Surrogate-model predictions

Sr2AmTiO6 (strontium americium titanium oxide) in P4/mmm, no. 123 / ML-PBE0 / high-frequency dielectric constant 4.85
Mg14ZnNiO16 (magnesium zinc nickel oxide) in Pmmm, no. 47 / ML-r2SCAN+U and HSE06 / high-frequency dielectric constant 3.15
SnV2O7 in Pa-3 / ML-r²SCAN / high-frequency dielectric constant 3.48
RbFeSO in Fd-3m / ML-r²SCAN / electronic contribution to the dielectric constant from r2SCAN 4.73
MgCu2N4 (magnesium copper nitride) in I41/amd, no. 141 / ML-HSE06 / high-frequency dielectric constant 6.83
Sr3YO3As in P63/mmc, no. 194 / ML-HSE06 / high-frequency dielectric constant 5.21
Mg9Cd3Se4S8 in C2/m / ML-r²SCAN / electronic contribution to the dielectric constant from r2SCAN 5.81
Ca2YSiRhO7 in P321, no. 150 / ML-HSE06 / high-frequency dielectric constant 3.70
ordered ZnSb0.5As1.5 in P21, no. 4 / ML-r²SCAN / electronic contribution to the dielectric constant from r2SCAN 13.3
CaZn2WN4 (calcium zinc tungsten nitride) in C2/m, no. 12 / ML-HSE06 / high-frequency dielectric constant 5.57
RhAsCl2 in P3m1 / ML-r2SCAN and r2SCAN+rVV10 / high-frequency dielectric constant 6.80
Na3Sb2H8N7 in P31 / ML-r2SCAN and r2SCAN+rVV10 / high-frequency dielectric constant 3.41
Cr3Sr5O12F in P21, no. 4 / ML-HSE06 / high-frequency dielectric constant 3.22
Rb3IO5 in P-4 / ML-r²SCAN / high-frequency dielectric constant 2.63
CrBiO4F in C2/m, no. 12 / ML-HSE06 / high-frequency dielectric constant 3.89
NiHfB2O6 in Cmmm, no. 65 / ML-r2SCAN+U+rVV10 and HSE06 / high-frequency dielectric constant 3.70
CuAsO2 in P31m / ML-HSE06 / high-frequency dielectric constant 4.08
InPbSeI in Pmmn, no. 59 / ML-HSE06 / high-frequency dielectric constant 10.3
K3LuF6 (potassium lutetium fluoride) in C2/m, no. 12 / ML-HSE06 / high-frequency dielectric constant 1.86
ordered Cs0.5K0.5MgP in P4mm, no. 99 / ML-r²SCAN / electronic contribution to the dielectric constant from r2SCAN 5.62
barium magnesium tungstate in Fm-3m, no. 225 / ML-r²SCAN / electronic contribution to the dielectric constant from r2SCAN 4.22
CeNa2Sb2S6 in C2/m, no. 12 / ML-r2SCAN and r2SCAN+rVV10 / high-frequency dielectric constant 8.3
FeCaSbO5 in Cmcm, no. 63 / ML-HSE06 / high-frequency dielectric constant 3.75
Al7Be2Ba3Si2O24 in C2221, no. 20 / ML-HSE06 / high-frequency dielectric constant 3.07
AgNiF4 (silver nickel fluoride) in P21/c, no. 14 / ML-HSE06 / high-frequency dielectric constant 3.16
Ba5(AsO4)3F in P-1 / ML-r²SCAN / high-frequency dielectric constant 3.02
AuYBaSe2S in Cmcm, no. 63 / ML-HSE06 / high-frequency dielectric constant 6.78
WAg3O3F3 in R3, no. 146 / ML-r²SCAN / high-frequency dielectric constant 4.05
C8H9FN6O in P-1, no. 2 / ML-r²SCAN / high-frequency dielectric constant 2.82
BiInTe3 (bismuth indium telluride) in R-3m, no. 166 / ML-r2SCAN and r2SCAN+rVV10 / high-frequency dielectric constant 17.9
Ba2Sr2Bi2S (barium strontium bismuth sulfide) in I4/mmm, no. 139 / ML-r2SCAN and r2SCAN+rVV10 / high-frequency dielectric constant 9.1
barium cuprate in Cmcm, no. 63 / ML-HSE06, on the structure from r2SCAN+U / high-frequency dielectric constant 4.23